These calculated values have been blurred a little, so none is exact

Crystal; Symmetry; Case; Functional; Remark; Result
zinc-blende boron monoarsenide; -; Si-vacancy pair (Si(As)–V(As)); approximate HSE06 hybrid DFT; "Si_As–v_As(0) can rearrange into a lower defect; v_As(+1) can rearrange into a lower defect"; association energy for Si(As)′ + V(As)• -> (Si(As)-V(As))× (positive if bound) 0.51 eV
α-aluminium oxide; -; N-Zn pair (N(O)–Zn(Al)); approximate HSE06 hybrid DFT; -; association energy for N(O)× + Zn(Al)′ -> (N(O)-Zn(Al))′ (positive if bound) 0.14 eV
gallium(III) phosphide; -; vacancy on the Ga sublattice (V(Ga)); approximate HSE06 hybrid DFT; v_Ga can rearrange into a lower defect; double acceptor level (-1/-2) above E_v 0.49 eV
ruthenium metal; -; diffusion of Ru-site Ti via Ru vacancies; approximate r2SCAN meta-GGA; -; 3D migration barrier 1.84 eV
α-quartz silicon dioxide; -; P-F pair (P(Si)–Fᵢ); approximate HSE06 hybrid DFT; "P_Si–F_i(0) is lower with its parts further apart; the host may rearrange around P_Si–F_i(-2)"; transition level (0/-2) above E_v 6.84 eV
ferroelectric orthorhombic hafnium dioxide; -; Y-Y pair (Y(Hf)–Y(Hf)); approximate HSE06 hybrid DFT; -; transition level (0/-2) above E_v 0.72 eV
4H-carborundum; -; C interstitial (Cᵢ); approximate HSE06 hybrid DFT; -; acceptor level (0/-1) above E_v 2.51 eV
lanthanum aluminum oxide; R3̄c; interstitial P diffusion, rhombohedral, q = +5; approximate HSE06 hybrid DFT; r2SCAN's barrier changed by +0.54 eV from the smaller supercell to the larger, so it may not be converged in the cell's size; 3D migration barrier 0.94 eV